Estimates, from a fitted model

# ML-estimated volume per atom [Å³]; ML-estimated room-temperature thermal conductivity [W m⁻¹ K⁻¹]; ML-estimated Young's modulus E [GPa]; ML-estimated highest phonon frequency ω_max [wavenumbers]
Na$_{2}$Ti$_{4}$O$_{11}$ = 12.14 3.63 136 902
CsCoS$_{2}$ = 27.1 2.30 36.4 448
NaNdSi$_{2}$O$_{6}$ = 12.84 2.01 117 1061
Li$_{3}$SmCr$_{3}$Sb$_{8}$ = 21.8 3.57 78 307
CuCo$_{2}$Se$_{2}$ = 16.01 3.09 88 291
CsMn$_{2}$O$_{5}$ = 15.01 2.59 80 776
ZnH$_{10}$C$_{4}$Se$_{2}$F$_{2}$ = 11.35 1.61 16.5 3039
Rb$_{3}$Ce$_{3}$Hg$_{2}$S$_{8}$ = 28.9 1.03 45.1 297
Sc$_{2}$SO$_{6}$ = 11.69 6.8 138 1168
TiNiB (Cmcm) = 10.52 24.5 329 630
Mo$_{0.8}$W$_{0.2}$ (Im-3m) = 15.55 136 349 260
B$_{7}$Bi$_{2}$H$_{9}$C$_{2}$ = 11.61 3.54 39.8 3082
Zn$_{0.99}$Na$_{0.01}$WS$_{4}$ = 23.5 3.14 35.4 478
LiCoGe$_{3}$ = 15.38 15.0 122 363
Tb2Be2GeO7 = 11.13 4.22 212 928
K$_{4}$V$_{4}$Pb$_{2}$Cl$_{6}$O$_{11}$ = 19.62 1.05 33.0 927
PNaS$_{3}$ (Pnma) = 23.4 1.52 21.4 593
CaCu3Sn4O12 = 10.98 4.39 233 711
Ge$_{2}$H$_{2}$Na$_{2}$O$_{8}$Zr = 12.61 2.01 80 1647
Rb$_{3}$Fe$_{2}$S$_{4}$ = 28.0 1.96 28.3 406
Ni$_{0.65}$Co$_{0.35}$S$_{2}$ (Pa-3) = 15.22 4.61 137 457
Fe3As2H26S6N8O6 = 10.75 1.35 26.6 2726
PrMnS3 = 20.5 1.31 88 357
FeH$_{2}$As$_{2}$O$_{7}$ (P2$_{1}$/c) = 11.29 2.28 69 1859
K$_{2}$NbAgO$_{4}$ = 18.41 1.19 38.7 813
CaEu2ZnO5 = 13.34 3.57 149 634
Sr$_{3}$ScB$_{3}$S$_{9}$ = 21.5 1.19 51 913
RbVGeO$_{5}$ = 15.13 2.00 94 1003
TbIn2Ni = 20.5 20.6 111 213
Ce2CuAsSe5 = 24.0 0.93 70 236
H$_{6}$PtC$_{6}$Ni$_{2}$Cl$_{2}$ (P2$_{1}$/c) = 12.09 3.05 33.9 3268
Er$_{2}$VO$_{5}$ = 12.70 2.24 178 789